Surrogate-model predictions

Task: estimate the estimated HSE06 result for one Mn atom in place of a host Hf atom directly beside Te at a site normally held by O in monoclinic HfO2.
Answer: complex binding energy with E_F at mid-gap 1.58 eV

Q: What does ML-predicted HSE06 give for the In_Ga-Li_Ga pair in β-Ga2O3 (space group C2/m)?
A: The pair binding energy at total charge 0 is 0.08 eV.